Estimates, from a fitted model

Columns: ML-estimated Debye temperature [kelvins]; ML-estimated volume per atom [Å³]; ML-estimated melting point [K]
P-31c LiInSb2S6: 224 23 860
P2/c LiGaAs3HO10: 426 11.7 1000
ZrCo2Zn: 402 13.9 1500
I4/mcm W5Ge2Si: 370 14.7 2100
TiOs2: 357 15.0 2600
Cs3B11: 500 15.0 2000
Na2Zn0.97Al0.03Si: 309 24 910
LaAl4Ge2Rh: 372 19.0 1500